Zn12Ti8MgLa in #139 by ML-DFT-r2SCAN => estimated band-gap energy 0.00 eV
PaLaBa2S6 in #14, Cr-on-Pa substitution (Cr_Pa) by ML-r2SCAN+rVV10 with HSE06 band edges (remark: further charges may be stable) => (0/1-) acceptor level above the valence band 1.15 eV
InCs3F6 in #225 by ML-r2SCAN+rVV10 => effective hole mass 5.9 m_0
Ca3Mg3W2O12 in R3 by ML-r2SCAN+rVV10 => modulus of elasticity in shear 76 GPa